About these data: all values are estimated by a machine-learned model of the named method and are neither calculated nor measured. Some random noise has been added.

The ML-HSE06 complex binding energy (sum of the two neutral formation energies minus that of the neutral pair) for the Cr_i defect and substitutional Si on the O site in adjacent positions in the Hf0.5Zr0.5O2 in hafnia's polar orthorhombic form, with Hf and Zr in alternate (001) planes lattice is 2.99 eV.
ML-HSE06 | substitutional Sc on the Be site as a nearest neighbour of Ag at an interstitial site in BeO (P63mc) | complex binding energy (sum of the two neutral formation energies minus that of the neutral pair) | 0.50 eV
For vanadium substituting for Zn directly beside one C atom in place of a host Zn atom in ZnO, the binding energy (separated minus paired, all defects neutral) expected from ML-HSE06 is 0.73 eV.
Method: ML-HSE06; property: association energy (energy released on pairing, with all species neutral); structure: interstitial Au and an extra Na atom between lattice sites on neighbouring sites in Ga2O3; value: 2.4 eV.
Method: ML-HSE06; property: complex binding energy (sum of the two neutral formation energies minus that of the neutral pair); structure: the first-neighbour pair formed by the vanadium interstitial and substitutional P on the Ge site in GeO2 (P3121); value: 1.09 eV.
Note on interstitial Fe directly beside substitutional Si on the Te site in CdTe: pair binding energy (energy of the isolated neutral defects minus that of the neutral pair) with ML-HSE06 is 2.62 eV.
We report the ML-HSE06 binding energy for a pair of adjacent defects in zinc-blende GaAs comprising interstitial Ni and the La_Ga substitutional defect (remark: all defects neutral) as about 0.97 eV.
When the nearest-neighbour configuration of an interstitial Mo atom and an interstitial F atom in wurtzite GaN is treated with ML-HSE06, the defect-pair binding energy (all species neutral, positive for attraction) is about 3.75 eV.
Here the neutral binding energy (referenced to the two isolated neutral defects, positive if pairing is favoured) for a single Ti interstitial directly beside the Bi-on-C substitution in SiC (F-43m) is given by ML-HSE06 as 0.2 eV.
